Estimates only: a machine-learned model predicted what each named method would give, and no value below is a calculation or measurement. Some random noise has been added.

Result for one zinc atom in an interstitial position at the interface between La and SiGe(110) (remark: an idealized interface), ML-estimated r²SCAN level, segregation energy: about -2.0 eV.
With the ML-estimated r2SCAN+rVV10 functional, the relaxed work of separation (cost per unit area of detaching the film, with the impurity on the more favourable face) for an overlayer of Ir(111) on LaPO4(001) with a sheet density of 8.7e14 boron atoms per cm² at the buried interface (remark: this method failed a lab check: a work of adhesion's change between two substrates) works out to 0.9 J/m2.
[ML-estimated r²SCAN] The relaxed work of separation (impurity left on the energetically preferred surface) for Au(001) on TaB(101) with boron at a coverage of 1/4 ML trapped beneath the film (remark: not checked against measurements) is about 2.5 J/m2.
Question: For the complex formed by a vacancy on the Si sublattice and Be incorporated on the Si sublattice in alpha-quartz SiO₂ (P3₂21), what is the binding energy of the complex for neutral pair from neutral constituents (energy released on pairing) in ML-estimated HSE? Answer: 2.5 eV.
Estimated interstitial trapping energy (energy before capture minus energy after, neutral charge states throughout) for the platinum interstitial bound to a monovacancy with one Te substituted in its first shell in silicon (Si) (ML-estimated HSE): 4.0 eV.
We report the ML-estimated HSE association energy (positive means attraction) for neutral defects for In on Ge's site next to interstitial Zr in zinc-blende SiGe (F-43m, an ordered alloy) as 1.8 eV.
We report the ML-estimated r2SCAN+rVV10 work of separation (relaxed, with the impurity staying on whichever surface gives the lower energy) for Nb(110) on HfSi2(111) with chromium impurities at 1.1e15 cm⁻² trapped beneath the film (remark: this method has passed no lab check, and failed one on pairs that react) as 4.25 J/m2.
Based on ML-estimated r²SCAN, the segregation energy (final minus initial energy as the dopant leaves the semiconductor interior for the best interface site) for the CaPb3 (relaxed from COD 5910096)/Si(001) heterointerface hosting substitutional tellurium on the Si site (remark: an idealized interface) is estimated at about -1.97 eV.
The value we adopt for the ML-estimated HSE binding energy of the added interstitial of the Al_i defect held at the vacancy-dopant cluster Bi2V in diamond cubic Si (Fd-3m, #227) (remark: all defects neutral) is 4.1 eV.
Note that the ML-estimated HSE binding energy (drop in energy from two distant neutral defects to one neutral pair) for a pair of adjacent defects in monolayer MoSe2 comprising substitutional iron on the Mo site and a single vanadium adatom is 3.5 eV.
Estimated binding energy (positive if they attract) (between neutral defects) for the Fe-W pair (Fe_i–W_i) in zinc-blende GaP (F-43m) (ML-estimated HSE): 1.38 eV.
The ML-estimated HSE number for the Eb (neutral defects, isolated defects minus complex) of the C_i–Cr_i complex in diamond-cubic germanium (Fd-3m) is 2.3 eV.
